Output of a DFT surrogate for real and hypothetical materials

With ML-DD-RSH-CAM, we obtain for Mg on Li's site in Li5AlO4 (space group Pbca) (remark: further charges may be stable) a transition level above valence band (+1/0) of 8.08 eV.